ML-r2SCAN+rVV10 predicts that CrO₂Br₂ (101̄) (P2₁/c) (from the bulk band edges) has a VBM depth below vacuum of 7.4 eV. ML-r2SCAN+rVV10 gives the (011̄2) face of LiAlS₂ (lithium aluminum disulfide) (R3̄m) (from the bulk band edges) a VBM depth below vacuum of 6.8 eV. ML-r²SCAN gives the (11-20) surface of NiSnF6 (R32) (from the bulk band edges) a VBM depth below vacuum of 9.9 eV. ML-r²SCAN predicts that the (110) face of MgCrO₄ (magnesium chromate(VI)) (Cmcm) (from the bulk band edges) has a VBM depth below vacuum of 9.8 eV. ML-r²SCAN gives AuPdF₆ (110) (P1̄) (from the bulk band edges) a VBM depth below vacuum of 8.4 eV. ML-HSE gives the (101) surface of Ga2SiS (I-42d) (from the bulk band edges) a VBM depth below vacuum of 5.3 eV. ML-HSE gives HfLu₃Cs₃O₈ (101̄0) (P6₃/m) (from the bulk band edges) a VBM depth below vacuum of 4.6 eV. ML-r²SCAN predicts that the (100) surface of FeSe2 (Pa-3) (from the bulk band edges) has a VBM depth below vacuum of 5.3 eV. ML-HSE gives the (101) surface of Li2Nb4Fe3F28 (P21212) (from the bulk band edges) a VBM depth below vacuum of 7.0 eV. ML-HSE gives CoK₃H₅ (100) (I4/mcm) (from the bulk band edges) a VBM depth below vacuum of 3.6 eV. ML-HSE gives In₃AsSb₂ (120) (Cc) (from the bulk band edges) a VBM depth below vacuum of 4.9 eV. ML-HSE gives CdCaO₂ (100) (I4̄3d) (from the bulk band edges) a VBM depth below vacuum of 5.4 eV. ML-HSE predicts that W₂AgInV₄O₁₈ (111) (P1̄) (from the bulk band edges) has a VBM depth below vacuum of 8.2 eV. ML-r2SCAN+rVV10 gives InSc₂Se₄ (131̄) (C2/m) (from the bulk band edges) a VBM depth below vacuum of 5.4 eV. ML-r²SCAN gives La₂SrTe₄ (130) (Cmcm) (from the bulk band edges) a VBM depth below vacuum of 4.8 eV. ML-HSE gives the (110) surface of Ca5AlGa3P8 (Pbam) (from the bulk band edges) a VBM depth below vacuum of 3.9 eV. ML-r2SCAN+rVV10 gives CuNa₂SbS₄ (110) (I4̄) (from the bulk band edges) a VBM depth below vacuum of 5.2 eV. ML-HSE gives the (201̄) face of BaO₂ (barium dioxide) (C2/c) (from the bulk band edges) a VBM depth below vacuum of 5.1 eV. ML-HSE gives the (101) surface of Ba2GdBiIrO9 (Pnma) (from the bulk band edges) a VBM depth below vacuum of 5.5 eV. ML-HSE predicts that ZrAg₃F₇ (010) (Cm) (from the bulk band edges) has a VBM depth below vacuum of 7.7 eV. ML-HSE predicts that Ga₂Ca₄Si₂S₁₁ (201) (C2) (from the bulk band edges) has a VBM depth below vacuum of 6.6 eV. ML-HSE gives PtS₂Cl₆ (102̄) (P1̄) (from the bulk band edges) a VBM depth below vacuum of 7.3 eV. ML-HSE gives Sb₂Se₂S (201) (C2/m) (from the bulk band edges) a VBM depth below vacuum of 5.5 eV. ML-r2SCAN+U gives La₃PO₆ (130) (Cmc2₁) (from the bulk band edges) a VBM depth below vacuum of 3.5 eV. ML-r²SCAN predicts that the (110) surface of LaNaW2O8 (C2/m) (from the bulk band edges) has a VBM depth below vacuum of 7.0 eV. ML-r²SCAN predicts that orthorhombic aluminium molybdate (010) (from the bulk band edges) has a VBM depth below vacuum of 10.2 eV. ML-r2SCAN+rVV10 gives Cu₃K₂RbP₂ (011̄5) (R3̄m) (from the bulk band edges) a VBM depth below vacuum of 2.9 eV. ML-r²SCAN predicts that GaZn₃YCaO₇ (101̄0) (P6₃mc) (from the bulk band edges) has a VBM depth below vacuum of 5.7 eV. ML-HSE predicts that MnNiB₂O₆ (0001) (R3̄) (from the bulk band edges) has a VBM depth below vacuum of 7.0 eV. ML-HSE gives TlNaS (311̄) (C2/m) (from the bulk band edges) a VBM depth below vacuum of 4.4 eV. ML-HSE predicts that the (010) surface of NH4LiSeO4 (Pna21) (from the bulk band edges) has a VBM depth below vacuum of 8.0 eV. ML-HSE predicts that CrCaCsF₆ (101) (Imma) (from the bulk band edges) has a VBM depth below vacuum of 6.9 eV.